At the ML-r2SCAN with HSE06 band edges level, W at the Hf position in cubic hafnium pyrovanadate (space group Pa-3) (remark: further charges may be stable) shows a (0/1+) level relative to the valence band maximum of 3.3 eV. At the ML-r2SCAN+rVV10 level, Rb4TeS (space group P4/mmm) shows a formation energy of -1.2 eV per atom. According to ML-r2SCAN, ZnSi2Te5 (space group Fd-3m) has an estimated energy band gap of 0.1 eV. At the ML-r2SCAN with HSE06 band edges level, Li on Mg's site in MgS (space group F-43m) (in the growth that favours it most) (remark: further charges may be stable) shows a defect formation energy at mid-gap of 0.3 eV. At the ML-r2SCAN level, Ca3B2N4 (space group C2/m) shows a formation energy of -1.3 eV per atom. At the ML-r2SCAN+rVV10 level, the SnBi2S4 homobilayer (remark: this method failed a lab check) shows a work of separation W_sep of 0.28 J/m2. According to ML-r2SCAN, the (015) facet of HfGe2 (hafnium digermanide) (space group Amm2) has a r2SCAN-calculated hydrogen adsorption energy ΔE_H of -0.2 eV. At the ML-r2SCAN level, U3SbS2 (space group R-3m) shows an estimated energy band gap of 0.0 eV. At the ML-r2SCAN+rVV10 level, the (0001) facet of Mg2ZrCl6 (magnesium zirconium chloride) (space group R-3) shows an IP of 4.4 eV. According to ML-r2SCAN+rVV10, CsK3RbNa3S4 (space group Pmc2_1) has an estimated energy band gap of 2.8 eV. According to ML-r2SCAN, the (113) facet of Ba6RhIn intermetallic (space group C2/m) has a r2SCAN-calculated nitrogen adsorption energy ΔE_N of -1.1 eV. According to ML-r2SCAN+rVV10, MoN2 (molybdenum dinitride) (space group I4_1md) has an effective mass (holes) of 0.4 m₀. At the ML-r2SCAN+rVV10 level, HfBi2 intermetallic (space group I4/mcm) shows an intraband plasma frequency of 2.1 eV. At the ML-r2SCAN+rVV10 level, the (103) facet of Sr3U2O7 (strontium uranium oxide) (space group I4/mmm) shows an E_vac − EF of 2.6 eV. At the ML-r2SCAN level, InRe4Ag2F23 (indium rhenium silver fluoride) (space group Cc) shows an effective mass (holes) of 32 m₀. According to ML-r2SCAN, Ti3Cu3Ni2Pd4 intermetallic (space group P-6) has an intraband plasma frequency of 2.7 eV. At the ML-r2SCAN level, RaBi2Se4 (radium bismuth selenide) (space group P2_12_12_1) shows an effective mass (holes) of 1.5 m₀. At the ML-HSE06 level, Aurivillius-phase strontium bismuth titanate (space group Cmc2_1) shows an estimated energy band gap of 3.8 eV. According to ML-r2SCAN, amorphous In22Se70S8 (remark: a learned potential made the glass) has a dielectric constant κ (static) of 15. According to ML-r2SCAN, Mn4Cr2Ru6Se3S9O4 (space group Pm) has a B0 of 81 GPa. At the ML-r2SCAN+rVV10 with HSE06 band edges level, a CaF2(111)/Ag2GeS3(100) heterostructure shows a VBO (film − the substrate) of -3.8 eV. At the ML-r2SCAN+rVV10 with HSE06 band edges level, a cubic NbN(100)/Bi2O2Te(103) Schottky contact (remark: this method failed a lab check) shows a φBn of -0.5 eV. According to ML-r2SCAN, MgCu2 on Si(111) has an interfacial energy σ of 0.6 J/m2. At the ML-HSE06 level, ScTaInSnF12 (space group Cm) shows an estimated energy band gap of 2.7 eV.